According to an ML model of a dielectric-dependent hybrid+SOC, a NaSbO3/SrSnO3 heterostructure, strained to PbTiO3 (001) (remark: this method failed a lab check) has an electron barrier from the first layer into the second of 1.47 eV.
According to ML-HSE06 hybrid DFT, F_O in Bi2Se3O9 (space group P21/c, #14) (remark: further charges may be stable) has a transition level above valence band (+1/0) of 2.50 eV.
According to ML-r2SCAN+rVV10 with HSE06 band edges, P-4m2 HgCdTe2(100) [zincblende (110)] on F-43m InAs(110) has a valence offset (film less substrate) of -0.04 eV.
At the ML-r2SCAN+rVV10 level, a ZrN (100) contact to 1L PtTe2 shows a unrelaxed work of separation of 1.38 J/m².
According to ML-HSE06 hybrid DFT, amorphous Ge20As18Ga23S39 (remark: a learned potential made the glass) has a predicted gap without tail states of 2.12 eV.
At the ML-r2SCAN meta-GGA level, the V–BP (001) interface shows an interface energy of 0.61 J/m².
According to ML-r2SCAN meta-GGA, amorphous SrO–Ta2O5–SiO2 (58 mol% SrO, 23.5 mol% Ta2O5, 18.5 mol% SiO2) (remark: a learned potential made the glass) has a formation energy of -3.17 eV/atom.
According to ML-r2SCAN with hybrid band edges, SiN0.8O0.8 in contact with 1L MoSe2 (remark: a learned potential made the glass; this method failed a lab check) has an electron barrier of 2.07 eV.
At the ML-DFT (PBEsol) level, Zr2Sc2C3 (space group C2/m, #12) shows a bulk modulus of 146 GPa.
At the ML-r2SCAN+rVV10 level, a LaBi3S2(0001) slab (space group P-3m1, #164) shows a work function of 4.83 eV.
According to ML-r2SCAN meta-GGA, Al2Ag2Sb2O7 (space group Pc, #7) has a bulk modulus of 59 GPa.
At the ML-r2SCAN meta-GGA level, the (110) surface of Fe3Ru (space group P4/mmm) shows a surface energy of 2.58 J/m2.
At the ML-HSE06+SOC level, a Ga0.625In0.375As/ZnTe heterostructure, strained to In0.3125Al0.6875As (110) (remark: this method failed a lab check) shows a hole barrier from the first layer into the second of -0.15 eV.
At the ML-r2SCAN meta-GGA level, Re solute in Cu at 550 K shows a free energy of segregation to grain boundaries of -0.26 eV.
According to ML-r2SCAN+rVV10, MgCd3Se4 (space group P21/c) has a hole mass of 1.04 m_e.
At the ML-G0W0 with spin-orbit coupling level, ZnSrS2 (space group Pmn21, #31) shows a predicted band gap of 3.36 eV.
According to ML-r2SCAN meta-GGA, a Rh3Pa3Sb4(1 0 0) slab (space group Imm2, #44) has a surface energy of 1.15 J/m2.
At the ML-HSE06 on a learned potential's paths level, silver vacancy (v_Ag) diffusion in AgBS2 (space group I-42d, #122) (ion charge: 1, path: the easiest) shows a migration barrier of 0.30 eV.
According to ML-HSE06 hybrid DFT, Sn2NiO5 (space group P42/n, #86) has a predicted band gap of 2.50 eV.
At the ML-r2SCAN+rVV10 level, amorphous Sb31Te7Se62 (at.%) (remark: a learned potential made the glass) shows a density of 5.20 g/cm³.
According to ML-r2SCAN+rVV10 with HSE06 band edges, a WSi2 (110) contact to 1L Bi2Se3 (remark: this method failed a lab check) has an electron barrier of -0.74 eV.
According to ML-r2SCAN meta-GGA, Al6Zn5Sn5B9N25 (space group P4/nmm) has an electronic permittivity of 4.99.
At the ML-r2SCAN meta-GGA level, GaZn2LiS4 (space group I-42m, #121) shows a shear modulus of 30.2 GPa.
According to ML-r2SCAN+rVV10, CsPaTe2 (space group R-3m) has a formation energy of -1.15 eV/atom.
At the ML-r2SCAN+rVV10 with HSE06 band edges level, the interface between CuAu (101) and Nb2O5 (111) shows an electron barrier of 0.66 eV.
At the ML-r2SCAN with HSE06 band edges level, GdSi2 on GaN(000-1) (remark: this method failed a lab check; 4f levels left out) shows an electron barrier of 0.69 eV.
According to ML-r2SCAN+D4, Si3Se4 (space group R-3m, #166) has a formation energy of -0.17 eV/atom.
At the ML-r2SCAN on a learned potential's paths level, germanium diffusing interstitially in CaGe3Si4 (space group P-3m1, #164) (path: the easiest) shows a migration barrier of 0.39 eV.
At the ML-HSE06+SOC level, AlAs0.4375P0.5625/In0.0625Al0.9375As on GaSb(001) (remark: this method failed a lab check) shows a hole barrier from the first layer into the second of -0.09 eV.
According to ML-r2SCAN meta-GGA, Pa3Sc6Se14 (space group P3, #143) has a bulk modulus of 62 GPa.
According to ML-r2SCAN with HSE06 band edges, interstitial Fe in FeUO4 (space group Pca21) (remark: further charges may be stable) has a transition level above valence band (+1/0) of 1.56 eV.
At the ML-r2SCAN meta-GGA level, Ta in Ru at 800 K shows a free energy of segregation to grain boundaries of -0.25 eV.